AgSrPdP2 (Pmm2) by ML-r2SCAN meta-GGA → estimated band gap 0.00 eV
Hf2TaCoIrO (C2/m) by ML-r2SCAN meta-GGA → estimated band gap 0.00 eV
HgCd2(PO4)2 (P-1) by ML-r2SCAN+U → estimated band gap 2.46 eV
intermetallic Tb3Au2In3 (P-62m) by ML-r2SCAN meta-GGA (remark: 4f levels left out) → estimated band gap 0.00 eV